Machine-learning estimates, not calculations

wurtzite gallium nitride in P6_3mc, No. 186, pair made of the N vacancy and a vanadium interstitial / estimated HSE06 (remark: shallow levels aren't counted) / transition level above valence band (+2/+1): 2.01 eV
α-Al2O3 in R-3c, N on O's site next to interstitial Co / ML-predicted HSE06 (remark: shallow levels aren't counted) / transition level above valence band (+1/0): 4.3 eV
w-aluminum nitride, pair made of O at the N position and a Na interstitial / ML-HSE06 (remark: shallow levels aren't counted) / transition level above valence band (+2/0): 4.11 eV
4H-SiC in P63mc, Sc on Si's site next to Ta on Si's site / ML-HSE06 (remark: shallow levels aren't counted) / transition level above valence band (+1/0): 0.04 eV
monoclinic hafnium oxide, pair made of a Cu interstitial and a H interstitial / ML-predicted HSE06 (remark: shallow levels aren't counted) / transition level above valence band (0/-2): 5.2 eV
sphalerite zinc selenide, pair made of the Zn vacancy and a C interstitial / ML-predicted HSE06 (remark: shallow levels aren't counted) / transition level above valence band (+2/0): 0.3 eV
α-quartz silica, pair made of P at the O position and P at the Si position / ML-predicted HSE06 (remark: shallow levels aren't counted) / transition level above valence band (+2/+1): 1.75 eV
h-boron nitride, pair made of F at the N position and Si at the B position / ML-predicted HSE06 (remark: shallow levels aren't counted) / transition level above valence band (+1/0): 3.93 eV
wurtzite ZnO in P63mc, Li on Zn's site next to Ta on Zn's site / ML-predicted HSE06 (remark: shallow levels aren't counted) / transition level above valence band (+2/+1): 2.2 eV
cubic magnesium oxide (MgO) in Fm-3m, No. 225, pair made of F at the O position and a C interstitial / ML-estimated HSE06 (remark: shallow levels aren't counted) / transition level above valence band (0/-1): 4.46 eV
2H-WSe2 in P63/mmc, Nb on W's site next to Ta on W's site / estimated HSE06 (remark: shallow levels aren't counted) / transition level above valence band (-1/-2): 0.4 eV
zinc-blende SiGe, pair made of Au at the Ge position and Sn at the Si position, atomically ordered alloy / ML-predicted HSE06 (remark: shallow levels aren't counted) / transition level above valence band (+1/0): 0.03 eV
beta-gallium oxide, pair made of Mo at the Ga position and a N interstitial / ML-HSE06 (remark: shallow levels aren't counted) / transition level above valence band (+4/+3): 0.79 eV
c-indium oxide, pair made of As at the O position and Br at the O position / estimated HSE06 (remark: shallow levels aren't counted) / transition level above valence band (+6/+4): 0.85 eV
A-type lanthanum oxide, pair made of a Fe interstitial and a Mn interstitial / estimated HSE06 (remark: shallow levels aren't counted) / transition level above valence band (+5/+4): 1.83 eV
diamond-cubic Ge in Fd-3m, As on Ge's site next to Au on Ge's site / estimated HSE06 (remark: shallow levels aren't counted) / transition level above valence band (0/-1): 0.44 eV